| crystal | symmetry | system | method | remark | result |
|---|---|---|---|---|---|
| junction between KNbₓSb₁₋ₓO₃ (x = 0.75) and SrZrO₃ on a (001) Ba₀.₅Sr₀.₅Sn₀.₂₅Ti₀.₇₅O₃ substrate | - | - | an ML model of a dielectric-dependent hybrid with spin–orbit coupling | this method failed a lab check | E_c(SrZrO₃) - E_c(KNb₀.₇₅Sb₀.₂₅O₃) 2.6 eV |
| TaCr₆GaS₈ | C2/c, No. 15 | - | ML-r2SCAN meta-GGA | - | bulk modulus B_0 64 GPa |
| Cu with Ca in solid solution (800 K) | - | - | ML-r2SCAN meta-GGA | - | grain-boundary segregation free energy ΔG_seg -1.3 eV |
| Hf₄FeHg | P4/mmm, No. 123 | (001) surface | ML-r2SCAN meta-GGA | - | surface energy 1.4 J m-2 |
| Bi₂Zr₆O₁₅ | Pc, No. 7 | (010) surface | ML-r2SCAN meta-GGA | - | surface energy 1.0 J m-2 |
| crystalline WYN₂/a-ZrO₂ | - | - | ML-r2SCAN meta-GGA | a learned potential made the glass | unrelaxed W_sep 2.6 J m-2 |
| CuRuF₇ | Imma, No. 74 | Mg_Ru, optimal growth conditions for forming the defect | ML-r2SCAN with HSE06 band edges | further charges may be stable | formation energy for E_F in the middle of the band gap 3.3 eV |
| Lu2Cu4Hg3Se4S4 | P21/m | - | ML-r2SCAN meta-GGA | - | high-frequency dielectric constant 10 |